Surrogate-model predictions for materials that may not exist:

1. scandium tin platinum oxide (Sc2Sn2Pt2O11) (space group P1): ML-r²SCAN elastic constant (C66) 103 GPa
2. Sc2Se3(001)/CuGaSe2(110) junction, coincidence cell 2: ML-r2SCAN+rVV10 with HSE06 band edges conduction offset (film less substrate) -0.3 eV
3. potassium iridium oxide (KIr2O4) (space group Pmmn): ML-r²SCAN interband ε2 (1.25 eV) 2.2
4. intermetallic Zr2CrAl2 (space group P4/mbm): ML-r²SCAN states at Fermi level 0.50 per eV per atom